## B1 Co1 Ga1 [P2/c]
ML-r²SCAN results
remark: without LO-TO splitting
ω_max(Γ): 822 1/cm

## UO3 [Fd-3m]
ML-r²SCAN results
remark: without LO-TO splitting
ω_max(Γ): 721 1/cm

## Ag1 Ge2 S3 [P3̄m1]
ML-r²SCAN results
remark: without LO-TO splitting
ω_max(Γ): 315 1/cm

## O4 Rb1 Re1 [P2₁3]
ML-PBE0 results
remark: without LO-TO splitting
ω_max(Γ): 1020 1/cm

## Au3 Ba4 Ra2 Sb3 [Amm2]
ML-r2SCAN+rVV10 results
remark: without LO-TO splitting
ω_max(Γ): 125 1/cm

## F7 In1 Sn1 [P2₁]
ML-r²SCAN results
remark: without LO-TO splitting
ω_max(Γ): 671 1/cm

## Ge1 Li2 Se3 [Imm2]
ML-r2SCAN+rVV10 results
remark: without LO-TO splitting
ω_max(Γ): 395 1/cm

## Ho3 Nd1 S6 Se18 Tm12 [Pmn2₁]
ML-r²SCAN results
remark: without LO-TO splitting
ω_max(Γ): 303 1/cm

## Mn6 S9 Sc2 [P3̄1m]
ML-r²SCAN results
remark: without LO-TO splitting
ω_max(Γ): 328 1/cm

## Al6 Ni5 Pd5 [Pnma]
ML-r²SCAN results
remark: without LO-TO splitting
ω_max(Γ): 373 1/cm

## NaZn2GaTe4 [I-42m]
ML-r2SCAN+rVV10 results
remark: without LO-TO splitting
ω_max(Γ): 225 1/cm

## As12 Ca5 Cs2 Si3 Sn3 [P1̄]
ML-r²SCAN results
remark: without LO-TO splitting
ω_max(Γ): 407 1/cm